Estimates for ideal, clean interfaces

compound, method, remark, work of separation [J/m²]
P63/mmc LiNbO2(0001) on P-3m1 Er2O2Se(0001), ML-predicted r2SCAN+rVV10, -, 0.87
TbTe(100) [Fm-3m] on top of CdS(11-20) [P63mc], ML-predicted r2SCAN+rVV10, this method failed a lab check: work of separation, 0.7
Th(111) [Fm-3m] on top of TiN(100) [Fm-3m], ML-predicted r2SCAN+rVV10, -, 2.14
TiRe(110) [Pm-3m] on top of V3S(100) [I-42m], ML-predicted r2SCAN+rVV10, -, 4.74
InBi(001) [P4/nmm] on top of ScGe(001) [Cmcm], ML-predicted r2SCAN+rVV10, -, 0.89
BaAg5(0001) [P6/mmm] on top of Mo2N(001) [I41/amd], ML-predicted r2SCAN+rVV10, -, 1.99
I4/m Ti5Se4(110) on Fm-3m Co2FeAl(110), ML-predicted r2SCAN+rVV10, -, 1.99
ZnSe(100) [F-43m] on top of ZnAs2(100) [P21/c], ML-predicted r2SCAN+rVV10, -, 0.58